# ML estimates (not calculations)

an ML model of the study of adsorption in HSE06 (starting from r2SCAN's structures) gives the (010) surface plane of Gd<sub>2</sub>Al<sub>3</sub>Si<sub>3</sub>Ni<sub>2</sub> [Cmcm, #63] a HSE06 adsorption energy of CO of -1.11 eV.
ML-r2SCAN gives the (100) surface plane of ZnGeN<sub>2</sub> [Pna2<sub>1</sub>, #33] a COOH adsorption energy (r2SCAN) of -1.08 eV.
ML-r2SCAN predicts that the (0001) surface of LaTi4S8 [R-3m] has an OOH adsorption energy (r2SCAN) of 2.31 eV.
an ML model of the study of adsorption in HSE06+D4 (starting from r2SCAN's structures) gives the (211) surface plane of Hf<sub>2</sub>ZrGa<sub>2</sub> [P4/mbm, #127] a H<sub>2</sub>O adsorption energy (HSE06+D4) of -1.42 eV.
ML-RPBE gives the (013) surface plane of YFeRuSi<sub>2</sub> [P2/c, #13] a ΔE<sub>ads</sub>(OOH) at the RPBE level of 2.28 eV.
ML-BEEF-vdW, on RPBE's structures predicts that the (201) surface plane of Rh<sub>4</sub>CuAl<sub>5</sub> [P4/mmm, #123] has a BEEF-vdW-computed energy of adsorption for CH<sub>3</sub> of 0.70 eV.
an ML model of the study of adsorption in HSE06+D4 (starting from r2SCAN's structures) predicts that the (110) surface plane of Nd<sub>2</sub>SiS [I-42d, #122] has a CO adsorption energy (HSE06+D4) of -1.27 eV.
ML-RPBE predicts that the (112) surface plane of V<sub>2</sub>Ni<sub>8</sub>Pt [C2/m, #12] has an energy of carbon adsorption with the revised Perdew–Burke–Ernzerhof (RPBE) functional of 1.95 eV.